Properties predicted by machine learning for materials that may not exist (not calculations):

Calculations on V₃Ca₅O₁₃ in P6₃/m with ML-r2SCAN yield a constant-volume specific heat capacity at 298 K of 0.717 J/g·K.
Calculations on CdAu2(SO4)4 in C2/m (at 300 K) with ML-r2SCAN yield a median heat-carrier lifetime of 5.4 ps.
With ML-r²SCAN+U, we obtain for Ca2ThMo3O10 in Cmce a universal elastic anisotropy index of 0.41.
With ML-r2SCAN, we obtain for V₂NSb in R-3m a dip position in the reflection spectrum of 469 nm.
With ML-r2SCAN, we obtain for La₃O₇Si₄ in C2/m a −ε′/ε″ (633 nm) of 0.00.
With ML-r2SCAN, we obtain for AuAg₂La₃ in P4/mmm (remark: probably metallic, and in good metals electrons carry most of the heat) a minimum lattice contribution to the thermal conductivity of 0.373 W/mK.
With ML-r²SCAN+rVV10, we obtain for a RbTmS₂(0001)/rhombohedral MoS₂(0001) junction a shortest film–substrate distance of 3.45 Å.
Calculations on PdLaF₆ in P-1 with ML-r2SCAN yield a predicted direct band gap of 1.29 eV.